Estimates, from a fitted model

Columns: ML-estimated refractive index; ML-estimated energy of formation [eV/atom]; ML-estimated high-frequency dielectric constant; ML-estimated volume per atom [Å³/atom]
Pt0.7Pb0.3I2 = 3.19 -0.31 8 34.1
(OH4)2PtCl6 (space group Fm-3m) = 1.73 -0.79 2.9 14.94
InCl3 = 1.77 -1.40 3.2 26.5
Na6Si2H12W3O22 = 1.65 -1.87 2.7 11.13
LuBr3 = 1.87 -2.12 3.4 33.2
AgSbC = 2.95 0.68 9 20.8
Rb2Ba2S3O12 = 1.58 -2.34 2.6 15.79
K4Mg2Si3O10 = 1.57 -2.90 2.4 14.13
Rb2Pt7Se15 = 3.70 -0.48 11 24.3
Li2La2TeCl2O6 = 1.85 -2.62 3.4 15.70
Mn3Sc2(SiO4)3 = 1.86 -3.08 3.5 10.89
PdCl3 = 2.46 -0.55 5.6 23.2
Mg2Cu(AsO4)2 = 1.76 -1.96 3.1 11.76
K2W2SeO6 = 2.03 -2.07 3.8 18.26
Y4MgCl2O6 = 1.88 -3.61 3.5 15.46
KBe4P3 = 2.82 -0.51 7.1 15.75